Estimates for ideal, clean interfaces

We ran surrogate r²SCAN+rVV10 on MgPd (111) on top of ZrIr<sub>3</sub> (100) and found that its interfacial work of separation is 3.78 J/m^2.
When Cu<sub>2</sub>HgSiS<sub>4</sub> (110) on top of InBr (010) is calculated with surrogate r²SCAN+rVV10, the interfacial work of separation is 0.31 J/m^2.
When Ti<sub>3</sub>InN (100) on top of SrNb<sub>4</sub>O<sub>6</sub> (001) is calculated with surrogate r²SCAN+rVV10, the interfacial work of separation is 3.31 J/m^2.
When R-3c NdAlO3(01-12) on Pnma CaTiO3(010) is calculated with surrogate r²SCAN+rVV10, the interfacial work of separation is 2.25 J/m^2.
When LaSn<sub>3</sub> (100) on top of TaTe<sub>4</sub> (100) is calculated with surrogate r²SCAN+rVV10, the interfacial work of separation is 1.16 J/m^2.
When Rb<sub>2</sub>O (110) on top of CaO (100) is calculated with surrogate r²SCAN+rVV10, the interfacial work of separation is 0.51 J/m^2.
We ran surrogate r²SCAN+rVV10 on LaGa<sub>2</sub> (10-11) on top of K<sub>2</sub>O (111) (remark: this method failed a lab check: work of separation) and found that its interfacial work of separation is 0.89 J/m^2.
When Pbcn Mo2C(010) on Fm-3m ScSe(100) is calculated with surrogate r²SCAN+rVV10, the interfacial work of separation is 2.31 J/m^2.